Estimates for ideal, clean interfaces

{"formula": "R3m NiS(02-21) on Pm-3m YbPd(111)", "xc": "surrogate r2SCAN+rVV10", "work of separation per unit area [J/m²]": 2.3}